ML estimates for real and hypothetical materials (not first-principles results):

AlSb/Cd₀.₆₈₇₅Mg₀.₃₁₂₅Se₀.₈₁₂₅Te₀.₁₈₇₅ on a (110) GaSb substrate / ML-HSE06 + SOC (remark: this method failed a lab check) / valence-band offset (AlSb minus Cd₀.₆₈₇₅Mg₀.₃₁₂₅Se₀.₈₁₂₅Te₀.₁₈₇₅) 1.26 eV
Ge₁₋ₓSnₓ (x = 0.125)/AlAs on a (001) GaAs substrate / ML-HSE06 + SOC (remark: this method failed a lab check) / valence-band offset (Ge₀.₈₇₅Sn₀.₁₂₅ minus AlAs) 1.48 eV
InₓGa₁₋ₓSb (x = 0.25)/InₓGa₁₋ₓSb (x = 0.375) on a (001) GaSb substrate / ML-HSE06 + SOC (remark: this method failed a lab check) / valence-band offset (In₀.₂₅Ga₀.₇₅Sb minus In₀.₃₇₅Ga₀.₆₂₅Sb) -0.04 eV
AlₓGa₁₋ₓAs (x = 0.3125)/In₀.₃₇₅Al₀.₃₁₂₅Ga₀.₃₁₂₅P on a (001) InP substrate / ML-HSE06 + SOC (remark: this method failed a lab check) / valence-band offset (Al₀.₃₁₂₅Ga₀.₆₈₇₅As minus In₀.₃₇₅Al₀.₃₁₂₅Ga₀.₃₁₂₅P) 0.38 eV
InₓGa₁₋ₓAs (x = 0.75)/InₓAl₁₋ₓP (x = 0.625) on a (001) InP substrate / ML-HSE06 + SOC (remark: this method failed a lab check) / valence-band offset (In₀.₇₅Ga₀.₂₅As minus In₀.₆₂₅Al₀.₃₇₅P) 0.56 eV
InₓGa₁₋ₓP (x = 0.25)/Si₁₋ₓGeₓ (x = 0.5) on a (110) Al₀.₁₂₅Ga₀.₈₇₅P substrate / ML-HSE06 + SOC (remark: this method failed a lab check) / valence-band offset (In₀.₂₅Ga₀.₇₅P minus Si₀.₅Ge₀.₅) -0.61 eV
MgS/InₓAl₁₋ₓP (x = 0.6875) on a (001) GaAs substrate / ML-HSE06 + SOC (remark: this method failed a lab check) / valence-band offset (MgS minus In₀.₆₈₇₅Al₀.₃₁₂₅P) -2.06 eV
InₓAl₁₋ₓP (x = 0.6875)/MgS₁₋ₓSeₓ (x = 0.6875) on a (001) GaAs substrate / ML-HSE06 + SOC (remark: this method failed a lab check) / valence-band offset (In₀.₆₈₇₅Al₀.₃₁₂₅P minus MgS₀.₃₁₂₅Se₀.₆₈₇₅) 1.35 eV
Al₀.₀₆₂₅Ga₀.₉₃₇₅As₀.₈₁₂₅P₀.₁₈₇₅/AlₓGa₁₋ₓP (x = 0.1875) on a (001) GaAs₀.₇₅P₀.₂₅ substrate / ML-HSE06 + SOC (remark: this method failed a lab check) / valence-band offset (Al₀.₀₆₂₅Ga₀.₉₃₇₅As₀.₈₁₂₅P₀.₁₈₇₅ minus Al₀.₁₈₇₅Ga₀.₈₁₂₅P) 0.36 eV
In₀.₈₇₅Ga₀.₁₂₅As₀.₇₅Sb₀.₂₅/InAs on a (110) GaSb substrate / ML-HSE06 + SOC (remark: this method failed a lab check) / valence-band offset (In₀.₈₇₅Ga₀.₁₂₅As₀.₇₅Sb₀.₂₅ minus InAs) 0.25 eV
Ge/Si₁₋ₓGeₓ (x = 0.125) on a (110) Si₀.₇₅Ge₀.₂₅ substrate / ML-HSE06 + SOC (remark: this method failed a lab check) / valence-band offset (Ge minus Si₀.₈₇₅Ge₀.₁₂₅) 0.89 eV
GaAs0.375Sb0.625/AlAs on GaAs(001) / ML-HSE06 + SOC (remark: this method failed a lab check) / valence-band offset (GaAs₀.₃₇₅Sb₀.₆₂₅ minus AlAs) 1.42 eV
In₀.₆₂₅Al₀.₃₇₅As₀.₃₇₅P₀.₆₂₅/InₓGa₁₋ₓAs (x = 0.4375) on a (001) AlAs₀.₁₂₅Sb₀.₈₇₅ substrate / ML-HSE06 + SOC (remark: this method failed a lab check) / valence-band offset (In₀.₆₂₅Al₀.₃₇₅As₀.₃₇₅P₀.₆₂₅ minus In₀.₄₃₇₅Ga₀.₅₆₂₅As) -0.37 eV
GaAs0.25P0.75/Ge0.9375Sn0.0625 on Si(110) / ML-HSE06 + SOC (remark: this method failed a lab check) / valence-band offset (GaAs₀.₂₅P₀.₇₅ minus Ge₀.₉₃₇₅Sn₀.₀₆₂₅) -1.23 eV
InAs/CdₓMg₁₋ₓSe (x = 0.1875) on a (001) In₀.₈₇₅Al₀.₁₂₅As substrate / ML-HSE06 + SOC (remark: this method failed a lab check) / valence-band offset (InAs minus Cd₀.₁₈₇₅Mg₀.₈₁₂₅Se) 1.50 eV
In₀.₅Ga₀.₅As₀.₀₆₂₅Sb₀.₉₃₇₅/In₀.₁₈₇₅Al₀.₈₁₂₅As₀.₆₈₇₅Sb₀.₃₁₂₅ on a (001) GaSb substrate / ML-HSE06 + SOC (remark: this method failed a lab check) / valence-band offset (In₀.₅Ga₀.₅As₀.₀₆₂₅Sb₀.₉₃₇₅ minus In₀.₁₈₇₅Al₀.₈₁₂₅As₀.₆₈₇₅Sb₀.₃₁₂₅) 0.68 eV